# Approximate values from a learned model for materials that may not exist

ML-DFT-HSE06 run on CaMgO2 (space group P4/nmm), (112) surface, from the bulk band edges finished: ionisation energy = 5.27 eV